Estimates, from a fitted model

For each compound: ML-estimated band gap [eV]; ML-estimated heat of formation [eV atom⁻¹]; ML-estimated thermal conductivity [W/(m K)]; ML-estimated Debye temperature [kelvin]; ML-estimated volume per atom [Å³]
Sn₀.₈₇In₀.₁₃S | 1.18 -0.49 0.69 220 24.7
EuCuGaS3 | 2.22 -1.33 1.5 270 21.2
orthorhombic ZrGe₀.₄Si₀.₆Te₄ (Cmc2₁) | 0.66 -0.62 1.0 180 29.5
Sr₀.₈Ba₀.₂PbO₃ | 1.83 -1.97 1.4 350 14.78
HgAg₂SiS₄ | 2.20 -0.42 0.40 210 22.0
CaFe₀.₈La₀.₂SO | 1.45 -2.18 2.6 340 17.18
Cs₂.₇Li₀.₃CaF₅ | 9.68 -3.37 0.74 220 21.8
Na₀.₀₅Au₀.₉₅Se | 0.93 -0.07 0.8 130 23.4
EuGa₂O₄ | 2.70 -2.62 4.1 370 14.18
GaP₀.₉₉C₀.₀₁ | 2.21 -0.50 56 440 20.2
AlSCl7 | 3.32 -0.95 1.3 160 28.6
Be₃Si₆Fe₂O₁₈ | 3.73 -2.87 6.9 690 11.31
BaSrPbO₄ | 1.80 -2.31 1.5 310 16.57
CdTe₀.₁S₀.₉ | 2.13 -0.74 4.3 210 25.7
Pb0.79Ag0.21Se | 0.39 -0.41 0.61 160 27.2
Fm-3m Ba0.08Pb0.92F2 | 5.62 -2.49 1.0 220 17.76